compound	space group	system	theory	result
YZr	P-6m2	(10-11) surface	ML-RPBE	ΔE_CO* (RPBE) -3.08 eV
MoCaB	Cmcm	(150) surface	ML-RPBE	RPBE-calculated carbon adsorption energy ΔE_C* 1.74 eV
Be3InPS3(11-20) surface	R3m	-	ML-RPBE	RPBE-calculated sulfur adsorption energy ΔE_S* 0.11 eV
PbHf2O5(10-1) surface	P21/c	-	ML-r²SCAN	meta-GGA (r2SCAN) adsorption energy for *F 0.64 eV
TcPdSi2(011) surface	P21/m	-	ML-RPBE	RPBE-calculated nitrogen adsorption energy ΔE_N* 0.21 eV
Hf3MnGe2B(111) surface	Cmcm	-	ML-BEEF-vdW, on RPBE's structures	E_ads(O) from BEEF-vdW -2.47 eV
ScFe2P2	I4/mmm	(103) surface	ML-RPBE	ΔE_CO* (RPBE) -1.47 eV
SrPdS3(0001) surface	P63/mmc	-	ML-r²SCAN	meta-GGA (r2SCAN) adsorption energy for *H -0.19 eV
La2Ni12Si7(132) surface	P-1	-	ML-RPBE	ΔE_OOH* (RPBE) 2.39 eV
Pt3Se4(0001) surface	R-3m	-	an ML model of the study of adsorption in HSE06 (starting from r2SCAN's structures)	CO adsorption energy (HSE06) -0.08 eV
HfTa7Nb8C16	P-1	(101) surface	ML-RPBE	RPBE-calculated hydrogen adsorption energy ΔE_H* 0.09 eV
Rh4CoNi2(11-20) surface	R-3m	-	an ML model of the study of adsorption in HSE06+D4 (starting from r2SCAN+rVV10's structures)	sulfur adsorption energy E_ads at the HSE06-D4 level -2.54 eV
CaCo2IrPt9In3(113) surface	P4/mmm	-	ML-RPBE	RPBE-calculated hydrogen adsorption energy ΔE_H* -0.61 eV
ErTaMnPd2S8(001) surface	Pmm2	-	ML-RPBE	RPBE-calculated oxygen adsorption energy ΔE_O* 1.47 eV
CuGa2O4(311) surface	Fd-3m	-	ML-r²SCAN	r²SCAN adsorption energy of H2O -1.26 eV
YZr3(110) surface	P4/mmm	-	ML-r²SCAN	meta-GGA (r2SCAN) adsorption energy for *F -3.02 eV
Pd3Se(112) surface	Cmcm	-	an ML model of the study of adsorption in HSE06+D4 (starting from r2SCAN's structures)	hydrogen adsorption energy E_ads at the HSE06-D4 level -0.49 eV
ZnAlAsS(11-20) surface	R3m	-	ML-RPBE	ΔE_CO* (RPBE) -0.38 eV
Ta7P4	C2/m	(20-1) surface	ML-RPBE	ΔE_HCOO* (RPBE) -2.53 eV
Ag2HgSiSe2S2	Pc	(010) surface	an ML model of the study of adsorption in HSE06 (starting from r2SCAN+rVV10's structures)	adsorption energy E_ads of S at the HSE06 level 0.93 eV
Mn5Rh4Au4Si(010) surface	Cmmm	-	ML-r²SCAN	meta-GGA (r2SCAN) adsorption energy for *H 0.12 eV
SrCa3(211) surface	Pm-3m	-	ML-r²SCAN	r²SCAN adsorption energy of NH3 -0.91 eV
HfTaC(001) surface	P4/nmm	-	ML-BEEF-vdW, on RPBE's structures	E_ads(O) from BEEF-vdW -2.49 eV
CaLaAuGa(211) surface	F-43m	-	ML-RPBE	ΔE_OH* (RPBE) -1.79 eV
LaIn7Pt56(111) surface	Fm-3m	-	ML-RPBE	RPBE-calculated hydrogen adsorption energy ΔE_H* -0.50 eV
ZrTiRh	I4mm	(001) surface	ML-r²SCAN	meta-GGA (r2SCAN) adsorption energy for *H -0.96 eV
Mg2Ni9O13(001) surface	Cm	-	ML-RPBE	RPBE-calculated sulfur adsorption energy ΔE_S* 0.26 eV
Ti2VMo2(11-20) surface	R-3m	-	an ML model of the study of adsorption in HSE06 (starting from r2SCAN's structures)	adsorption energy E_ads of N at the HSE06 level -2.76 eV
Sc3In	Pm-3m	(100) surface	ML-r²SCAN	meta-GGA (r2SCAN) adsorption energy for *S -3.88 eV
SmPdZn(0001) surface	P-62m	-	ML-r²SCAN	r²SCAN adsorption energy of OH -2.20 eV
Gd2LuSc2AlSi3(110) surface	Cmce	-	ML-RPBE	RPBE-calculated hydrogen adsorption energy ΔE_H* -0.78 eV
SrGa2As2	P2/m	(210) surface	ML-RPBE	RPBE-calculated nitrogen adsorption energy ΔE_N* 1.21 eV